Estimates for ideal, clean interfaces

P-3m1 HfS2(0001) with a R-3m UO2F2(0001) overlayer
functional: ML-estimated r2SCAN+rVV10
W_sep: 0.18 J m-2

F-43m ZnS(110) with an I4_1/amd HfSiO4(101) overlayer
functional: ML-estimated r2SCAN+rVV10
W_sep: 0.93 J m-2

Fm-3m KCl(100) with a Fm-3m TaC(100) overlayer
functional: ML-estimated r2SCAN+rVV10
remark: this method failed a lab check: work of separation
W_sep: 0.47 J m-2

F-43m NiMnSb(110) with a P6_3/m Nb3S4(10-10) overlayer
functional: ML-estimated r2SCAN+rVV10
W_sep: 1.49 J m-2